Properties predicted by machine learning for known or invented materials

Q: What does ML-r²SCAN+U give for tetragonal Ni$_{4}$MoO$_{5}$ in I4/m?
A: The predicted E$_{g}$ is 1.0 eV.